A fitted model's guesses for real and hypothetical materials (not calculations)

When B3 C5 Li4 [Cmm2] is calculated with ML-r2SCAN, the ρ(300 K) is 8 uOhm cm. We ran ML-PBEsol on ONbB3 [Cmcm] and found that its ρ(300 K) is 18 uOhm cm.